Within ML-r2SCAN+rVV10, CrB-type TaB(111) with a CoAl(110) overlayer (remark: this method failed a lab check) is found to have a contact angle of 55 degrees.
molybdenum disilicide-type WSi2(001) with a Bi(0001) overlayer was studied in ML-r2SCAN+rVV10 (remark: this method failed a lab check), where its contact angle equals 0 degrees.
CuZn(110) on Sr2TiO4(001) (K2NiF4 structure) was studied in ML-r2SCAN+rVV10 (remark: this method failed a lab check), where its contact angle equals 116 degrees.
ζ-Fe2N-type V2C(111) with an Al(001) overlayer was studied in ML-r2SCAN+rVV10 (remark: this method failed a lab check), where its contact angle equals 0 degrees.
Within ML-r2SCAN+rVV10, CrB-type TaB(111) with a Ca(111) overlayer (remark: this method failed a lab check) is found to have a contact angle of 0 degrees.
Within ML-r2SCAN+rVV10, Zr-ended orthorhombic perovskite-type CaZrO3(010) with an Ag(001) overlayer (remark: this method failed a lab check) is found to have a contact angle of 105 degrees.
Within ML-r2SCAN+rVV10, CrB-type VB(101) with a Rh(001) overlayer (remark: this method failed a lab check) is found to have a contact angle of 43 degrees.
Within ML-r2SCAN+rVV10, Tl(0001) on NiGe(111) (MnP structure) (remark: this method failed a lab check) is found to have a contact angle of 1 degrees.